A fitted model's guesses for possibly hypothetical materials

When the (10-1) surface of Rb3NpPu2Se6 (space group C2/m) is calculated with ML-r2SCAN+rVV10, the ionization energy is 3.5 eV.